These calculated values have been blurred a little, so none is exact

approximate HSE06 predicts that a complex of the Zr-on-Hf substitution and Sc substituting for Hf at nearest-neighbour separation in monoclinic HfO2 has a reaction energy gain for Sc_Hf(0) + Zr_Hf(0) → Sc_Hf–Zr_Hf(0) of -0.4 eV. approximate HSE06 predicts that a B_Si substitution in 3C-SiC has an energy of the 0/-1 transition above the valence band top of 0.64 eV.